Estimated by a model fitted to DFT

With ML-predicted HSE06, we obtain for a single Ga interstitial adjacent to a vacancy on the O sublattice in beta-Ga2O3 (C2/m) a binding energy of the +3 complex of 1.1 eV. With ML-HSE06, we obtain for Na substituting for Ga in the first coordination shell of a single Fe atom replacing Ga in wurtzite GaN a binding energy (positive if they attract) (Fe_Ga(0) + Na_Ga(-2) → Fe_Ga–Na_Ga(-2)) of 0.13 eV. Calculations on As on Si's site next to Pd on Si's site in diamond cubic Si (Fd-3m) with estimated HSE06 (remark: shallow levels aren't counted) yield a +1/0 level, VBM-referenced of 0.55 eV. With ML-predicted HSE06, we obtain for the 1NN complex of an extra Cu atom between lattice sites with the F interstitial in baddeleyite (ZrO2) (remark: shallow levels aren't counted) a E(0/-2) − E_VBM of 4.81 eV.